Estimates, from a fitted model

# ML-estimated work function Φ [eV]; ML-estimated atomic volume [Å³]
tetragonal HgNa₂SnTe₄ (mercury sodium tin telluride) (space group I4̄2m) | 5.17 31
Zn2V | 4.40 14.2
MnSb₄S₇ | 4.94 23
Pr₂Y₃Er₆Li₃S₁₈ | 4.31 22
RhGe₂ (rhodium germanide) | 4.67 15.9
SnBaTe₂ (tin barium telluride) | 4.23 37
Ce-Al compound CeAl₆ | 3.72 19.8
CaMgSe₂ (calcium magnesium selenide) | 4.33 23
Rh₂WO₆ (rhodium tungsten oxide) | 4.54 10.7
MoC (molybdenum carbide) | 4.98 10.3
CH6NRuCl3 | 5.16 13.0
GeO₀.₃S₀.₇ | 5.18 21
TbSBr | 4.67 28
cubic Ni-Cu compound Ni₀.₉₆Cu₀.₀₄ (space group Fm3̄m) | 5.11 10.9
Li-Sc compound LiSc₂ | 3.20 24
CSNO | 5.39 16.2
Sr0.4Ca0.6 | 2.62 48
Fe0.95Ir0.05B | 4.73 8.4
Eu2Mo | 2.82 31
tetragonal CaFe₁.₈₄Co₀.₁₆As₂ (calcium iron cobalt arsenide) (space group I4/mmm) | 2.87 17.2
Nb₂Cr₅P₃ (niobium chromium phosphide) | 4.36 12.8
SiH6CBr3N | 4.80 16.3
Cs2K4Sn2OsBr18 | 5.11 34
Ni0.2Cu0.8O | 5.72 10.0
Ti0.01Zr0.99N0.91 | 2.53 12.2
TbOsSb3 | 4.25 23
Mn0.17Zn0.83Te | 5.07 28
Tl-Mn-Ir compound TlMn₉Ir₃ | 4.43 14.3
Cr-In compound CrIn | 4.23 18.1
HgSe0.75Te0.25 | 5.07 30
MoCl4 | 5.32 24
Lu0.6Y0.4C0.91 | 2.95 16.0